ML-DFT-r2SCAN predicts that hexagonal TaGeH(11-21) (P-6m2, No. 187) has a surface energy σ of 1.95 J/m^2.